Estimates, from a fitted model

For each compound: ML-estimated Debye temperature [kelvins]; ML-estimated thermal conductivity [W/(m K)]; ML-estimated highest optical phonon frequency [cm-1]; ML-estimated volume per atom [Å³]
TaFeSe2 213, 3.8, 290, 19.01
IrP2H17C6F3O2 247, 1.9, 3196, 9.89
Ti0.81V0.19S 523, 4.1, 384, 15.10
LuCo4Sb2 296, 6.2, 272, 15.55
Sn0.1Al0.9 368, 90, 305, 17.80
SrGa0.52Al0.48Ge 281, 12, 335, 25.0
BaIn2CoO5 339, 2.5, 678, 13.69
MgPNi 429, 16, 379, 14.14